In place of calculations or measurements, all entries below give a machine-learned model's estimate of what the named method would yield. Some random noise has been added.

The surrogate HSE functional places the binding energy (positive if they attract) (between neutral defects) for Cu on Si's site next to interstitial C in α-quartz SiO2 (P3221) at 4.9 eV.
Going by surrogate r²SCAN, the segregation energy (minimum dopant energy over interface sites minus its energy within the semiconductor) for the Pd_i defect located at the Si (100)/Cr3Ga (relaxed from COD 1524415) boundary (remark: an idealized interface) should be about -2.4 eV.
The surrogate r²SCAN data give the best-site segregation energy (interface minus semiconductor interior) for an interstitial gold atom at the interface of SiGe (110) with an overlayer of HfIr3 (remark: an idealized interface) as -1.78 eV.
This section concerns a vacant site bordered by four Sb in substitutional positions in diamond-cubic Ge (Fd-3m) after capturing a single sulfur interstitial (remark: all defects neutral), whose stepwise interstitial binding energy in surrogate HSE is 0.39 eV.
Q: What is the surrogate HSE binding energy of the complex for neutral pair from neutral constituents (> 0 is attractive) for interstitial Pt next to interstitial Ru in hexagonal La2O3 (P-3m1)? A: about 0.8 eV.
